Machine-learning estimates, not calculations

When an ilmenite-type CaSnO3 (0001)/rhombohedral ZnSnF6 (01-12) stack is calculated with ML-predicted r2SCAN+rVV10, the work of separation is 0.68 J/m².